Task: estimate the ML-r²SCAN result for a-SiO2/(Tb,Nd)Ox/a-HfO2 (Tb:Nd = 75:25 in the interlayer) (remark: a learned potential made the glass; this method failed a lab check; the HfO2 is largely crystalline).
Answer: ΔVth -0.461 V

Q: What does ML-r²SCAN+rVV10 with HSE06 band edges give for a ZrB2(10-11) contact on AlSb(110) (remark: this method failed a lab check)?
A: The barrier height ΦBn is 0.88 eV.

Q: What does ML-r²SCAN+U and HSE06 give for tetragonal rubidium nickel chloride (RbNiCl3) in P4/mbm, #127?
A: The ε(0) is 6.55.

Q: What does ML-r²SCAN give for orthorhombic Al6Sr3BaTeO12 in Pmm2, #25?
A: The isotopically pure average lattice thermal conductivity at room temperature (r2SCAN, BTE) is 2.02 W/(m K).

Q: What does ML-r²SCAN give for La2BiS in R-3m (remark: without LO-TO splitting)?
A: The ω_max(Γ) is 207 cm⁻¹.

Q: What does ML-r²SCAN give for Nb solute in Co at 900 K?
A: The GB segregation free energy is -0.53 eV.

Q: What does ML-GGA-PBEsol give for a (001) slab of orthorhombic lanthanum digermanide (LaGe2) in Pnnm, #58?
A: The work function is 3.62 eV.

Q: What does ML-HSE06+SOC give for the interface of InGaAs (75% In) with In0.625Ga0.375As0.1875P0.8125 grown on InP(001) (remark: this method failed a lab check)?
A: The ΔEv (In0.75Ga0.25As relative to In0.625Ga0.375As0.1875P0.8125) is 0.31 eV.

Q: What does ML-r²SCAN with HSE06 band edges give for the NbRh3–ZnO(000-1) interface (remark: this method failed a lab check)?
A: The barrier height ΦBn is 0.11 eV.

Q: What does ML-HSE06+SOC give for the interface of InGaN (18.75% In) with AlGaN (93.75% Al) grown on AlN(0001) (remark: this method failed a lab check)?
A: The ΔEc (Al0.9375Ga0.0625N relative to In0.1875Ga0.8125N) is 1.72 eV.

Task: estimate the ML-r²SCAN, without spin-orbit coupling, over all directions result for tetragonal Mg2Ba2P2O in I4/mmm, #139.
Answer: conduction-band effective mass 0.29 mₑ

Task: estimate the ML-r²SCAN+rVV10 result for amorphous Fe62Bi38 oxide (remark: a learned potential made the glass).
Answer: mass density 7.04 g cm⁻³

Task: estimate the ML-r²SCAN+rVV10 result for amorphous La89Hf6Ta5 oxide (remark: a learned potential made the glass).
Answer: mass density 6.54 g cm⁻³

Q: What does ML-r²SCAN give for monoclinic GaSc6O5 in C2/m, #12?
A: The ΔEf is -2.71 eV/atom.

Q: What does ML-r²SCAN give for PdTiCl6 in I212121?
A: The high-frequency dielectric constant ε∞ is 4.13.

Task: estimate the ML-r²SCAN+rVV10 result for trigonal Ba7Hf2B4Ru4Se25 in P3m1, #156.
Answer: conduction-band effective mass 2.14 mₑ

Q: What does ML-r²SCAN give for a (010) slab of orthorhombic Bi3RhMn in Cmmm, #65?
A: The work function is 3.97 eV.

Task: estimate the ML-r²SCAN with HSE06 band edges result for interstitial O in La2MgPbO6 in P21/c (in the growth that favours it most) (remark: further charges may be stable).
Answer: energy of defect formation with the Fermi level at the gap centre 2.56 eV

Task: estimate the ML-r²SCAN+rVV10 result for rhombohedral PaCd2AgBr6 in R3m, #160.
Answer: estimated VBM–CBM gap 0.36 eV

Q: What does ML-r²SCAN give for the MoSc/a-Al2O3 interface (remark: a learned potential made the glass)?
A: The work of adhesion Wad for rigid separation is 3.77 J/m².

Q: What does ML-r²SCAN give for YGa3(BO3)4 in R32?
A: The valence-band hole effective mass is 5.9 mₑ.

Q: What does ML-r²SCAN with HSE06 band edges give for Si at the Al position (SiAl) in sodalite-type tetracalcium trialuminate (remark: further charges may be stable)?
A: The (1+/0) level relative to the valence band maximum is 5.50 eV.

Task: estimate the ML-r²SCAN result for O/Ba site exchange in hexagonal Ba17TeO17 in P6322, #182 (charge: 0).
Answer: ΔE for site exchange of a nearby atom pair 5.07 eV

Task: estimate the ML model of the study of adsorption in HSE06+D4 (starting from r²SCAN's structures) result for the (11-20) surface of AlSbSe3 in R3m.
Answer: C adsorption energy (HSE06+D4) 4.40 eV